Approximate values: calculated results with some random noise added.

If you need the binding energy (positive if they attract) (Fermi level at the conduction band's bottom) for B on C's site next to interstitial H in C (Fd-3m), approximate DFT-HSE06 gives about -0.85 eV.
Within approximate DFT-r2SCAN, the binding energy (positive if they attract) (Si_B(+1) + v_B(0) → Si_B–v_B(+1)) for a Si–vacancy defect pair (Si_B–Vac_B) in cubic boron arsenide (F-43m) comes to 0.8 eV.
The approximate DFT-r2SCAN functional places the binding energy (positive if they attract) (Mg_B(-1) + v_N(+1) → Mg_B–v_N(0)) for Mg on B's site next to a vacancy of N in h-BN (P63/mmc) at 4.43 eV.
For an Au–Ge defect pair (Au_Si–Ge_Si) in silicon, approximate DFT-HSE06 gives the binding energy (positive if they attract) (Au_Si(-1) + Ge_Si(0) → Au_Si–Ge_Si(-1)) as about 0.0 eV.
If you need the binding energy (positive if they attract) (Fermi level at mid-gap) for a Hf–K defect pair (Hf_Si–K_i) in quartz (silicon dioxide) (P3221), approximate DFT-HSE06 gives 0.26 eV.
Question: For a La–Si defect pair (La_Hf–Si_Hf) in monoclinic hafnium dioxide (P21/c), what is the binding energy (positive if they attract) (La_Hf(0) + Si_Hf(0) → La_Hf–Si_Hf(0)) in approximate DFT-r2SCAN? Answer: 1.47 eV.
